{"formula": "rhombohedral ScHf2N", "sg": "#166", "xc": "ML-r2SCAN+rVV10", "shear modulus [GPa]": 73}
{"formula": "glassy Se44As40Ge16", "xc": "ML-r2SCAN+rVV10", "remark": "a learned potential made the glass", "tensile modulus [GPa]": 19.4}
{"formula": "NaCl·2H2O", "sg": "P21/c", "xc": "ML-r2SCAN+rVV10", "effective mass of a hole (m*h) [m_0]": 10.0}
{"formula": "NiGe3Bi3Ir", "sg": "C2/c", "case": "Bi and Ir on each other's sites, charge: 0", "xc": "ML-r²SCAN", "formation energy of a pair of neighbouring anti-site defects [eV]": 2.56}
{"formula": "F-terminated diamond (111) with a HfRh3 overlayer", "xc": "ML-r²SCAN", "interfacial energy γ [J/m2]": -3.58}
{"formula": "Tl3Y2ScS6", "sg": "C2/m", "xc": "ML-r2SCAN+rVV10", "shear modulus [GPa]": 29.0}
{"formula": "glassy Ga2O3-CaO (molar ratio 70.9:29.1)", "xc": "ML-r2SCAN+rVV10", "remark": "a learned potential made the glass", "tensile modulus [GPa]": 101}
{"formula": "Si0.09375Ge0.90625/GaAs0.1875Sb0.8125 on GaSb(110)", "xc": "ML-HSE06 with spin–orbit coupling", "remark": "this method failed a lab check", "conduction band offset of GaAs0.1875Sb0.8125 with respect to Si0.09375Ge0.90625 [eV]": 0.71}
{"formula": "C16H13BrO2", "sg": "P-1", "case": "C vacancy", "xc": "ML-r2SCAN with HSE06 band edges", "remark": "further charges may be stable", "E(+1/0) - E_VBM [eV]": 0.06}
{"formula": "Ag alloyed with Mn (T = 800 K)", "xc": "ML-r²SCAN", "grain boundary segregation free energy [eV]": -0.01}
{"formula": "orthorhombic Ag3PS4", "sg": "#31", "case": "native phosphorus interstitial", "xc": "an ML model of the study of a defect (r2SCAN, against HSE06's band edges)", "remark": "further charges may be stable", "ΔEf of the defect at midgap under optimal growth conditions for its formation [eV]": 2.60}
{"formula": "BeV on amorphous HfO2", "xc": "ML-r²SCAN", "remark": "a learned potential made the glass; this method failed a lab check", "effective work function (EWF) [eV]": 3.69}
{"formula": "triclinic Sr5La5CuNi4S20", "sg": "#1", "xc": "ML-r2SCAN+U", "incompressibility [GPa]": 59}
{"formula": "rhombohedral ZnScGaZrN4", "sg": "#148", "xc": "ML-HSE", "estimated energy band gap [eV]": 3.04}
{"formula": "hexagonal Ni2Pd12Ga7", "sg": "#174", "xc": "ML-r²SCAN", "incompressibility [GPa]": 168}
{"formula": "Mg2P2Se6", "sg": "R-3", "case": "N on Se's site", "xc": "ML-r2SCAN+rVV10 with HSE06 band edges", "remark": "further charges may be stable", "acceptor ionization energy (0/-1) [eV]": 0.51}